# Predictions of a model fitted to DFT for real and hypothetical materials

Compound  Symmetry  Functional  Strongest IR peak position [1/cm]
ErPoF  P4/nmm  ML-r²SCAN  206
pyrochlore Gd$_{2}$Sn$_{2}$O$_{7}$  -  ML-r2SCAN and HSE06  377